Machine-learning estimates, not calculations

At the ML-estimated r2SCAN+rVV10 level, Fm-3m LaMg3(111) on Fm-3m Rh2P(100) shows a work of separation of 3.79 J/m².